Compound	Space group	System	Method	Remark	Result
C2/c Cu6Sn5(100) on P-3m1 HgBr2(0001)	-	-	ML-r²SCAN+rVV10 with HSE06 band edges	this method failed a lab check	n-type Schottky barrier height -0.05 eV
(013)-oriented Ca6Ge2Si surface	Immm, #71	from the bulk band edges	ML-HSE	-	valence band maximum below the vacuum level 2.96 eV
Cs2SiCl5F	I4mm, #107	-	ML-r²SCAN+rVV10	-	average electron effective mass 0.62 mₑ
β-Al0.75Ga1.25O3–β-Al0.25In0.5Ga1.25O3 heterointerface grown on β-Al1.5In0.5O3(001)	-	-	an ML model of a dielectric-dependent hybrid + SOC	this method failed a lab check	conduction band discontinuity ΔEc (positive if higher in β-Al0.25In0.5Ga1.25O3) -0.81 eV
Pd4BaB	P-1, #2	-	ML-r²SCAN	-	estimated energy band gap 0.00 eV
CsBeP	P6_3/mmc, #194	-	ML-r²SCAN	-	effective mass of a hole (m*h) 0.57 mₑ
BaScAu2	Pmn21	-	ML-r²SCAN	-	ΔHf -0.77 eV atom⁻¹
(10-10)-oriented Ca6PtP2 surface	P-62m, #189	-	ML-GGA-PBEsol	-	E_surf 0.63 J m-2
NiAl(110) on B-ended Ta2B(001) (CuAl2 structure)	-	-	ML-r²SCAN+rVV10	this method failed a lab check	ideal work of separation 3.81 J m-2
(10-11)-oriented K2Na2CdAs2 surface	R-3m, #166	-	ML-r²SCAN+rVV10	-	valence band maximum below the vacuum level 2.63 eV
amorphous In56Ge19Se25	-	-	ML-r²SCAN+rVV10	a learned potential made the glass	elastic modulus 42.9 GPa
Pd5In3/Cd2SeTe(110) Schottky junction	-	-	ML-r²SCAN with HSE06 band edges	this method failed a lab check	n-type Schottky barrier height -0.01 eV
bilayer Nb2Te3	-	-	ML-r²SCAN+rVV10	this method failed a lab check	W_sep 0.369 J m-2
InAlO3	P6_3/mmc, #194	Al-site Ta	ML-r²SCAN with HSE06 band edges	further charges may be stable	E(0/-) - E_VBM 4.29 eV
(0001)-oriented Ti3ZnF4 surface	P-6m2, #187	-	an ML model of the study of adsorption in HSE06 (starting from r²SCAN's structures)	-	energy of adsorption of CO from the Heyd–Scuseria–Ernzerhof (HSE06) functional -0.42 eV
film of Rb2TeCl6(110) on CaO(100)	-	-	ML-r²SCAN+rVV10 with HSE06 band edges	-	valence band discontinuity ΔEv (positive if higher in Rb2TeCl6) -1.47 eV
LiLaInNbN4	I-4, #82	-	ML-r²SCAN	without LO-TO splitting	highest-frequency Γ mode without LO–TO splitting 771 cm⁻¹
Rh8GaB2	C2/m, #12	-	ML-r²SCAN	-	estimated energy band gap 0.00 eV
Ca2MgCu3As4	P-4m2, #115	-	ML-r²SCAN	-	estimated energy band gap 0.00 eV
Mg2Ni3O8	C2/m	Co on Ni's site	an ML model of the study of a defect (r²SCAN, against HSE06's band edges)	further charges may be stable	defect formation energy E_f (EF at midgap, most favorable chemical potentials) 0.14 eV
(100)-oriented LaY2InC surface	P4/mmm, #123	-	ML-r²SCAN	-	E_surf 1.05 J m-2
Ba3SrAg8Si4Te16	F222, #22	-	ML-r²SCAN	-	electronic dielectric permittivity εel (r2SCAN meta-GGA) 8.7
BaY6ThON7	P4/mmm, #123	-	ML-r²SCAN+rVV10	-	estimated energy band gap 0.00 eV
AlSb(110) contacted by Gd2BiO2(001)	-	-	ML-r²SCAN+rVV10 with HSE06 band edges	this method failed a lab check; 4f levels left out	n-type Schottky barrier height 1.04 eV
Ba8LaNb5Zn2O24	P6_3/mmc, #194	-	ML-r²SCAN	-	bulk modulus K 115 GPa
amorphous Sb32P24Te33S11	-	-	ML-r²SCAN+rVV10	a learned potential made the glass	per-atom formation energy 0.03 eV atom⁻¹
Sc2Te2Se	C2/c, #15	-	ML-HSE	-	estimated energy band gap 0.84 eV
RuAl(110)/OsB2(110) (ruthenium diboride structure) interface	-	-	ML-r²SCAN+rVV10	this method failed a lab check	ideal work of separation 4.29 J m-2
TiTl2Sn6As21Br9	P2_1/m, #11	-	ML-HSE	-	estimated energy band gap 1.23 eV
Li3MnAl3O7	R3m, #160	-	ML-r²SCAN+U	-	average electron effective mass 0.52 mₑ
Ir	Fm-3m, #225	dilute Nb impurity	ML-r²SCAN	-	heat of solution with respect to the pure elemental solute -2.17 eV
RuO2/Ge(100) Schottky junction	-	-	ML-r²SCAN with HSE06 band edges	this method failed a lab check	n-type Schottky barrier height 0.51 eV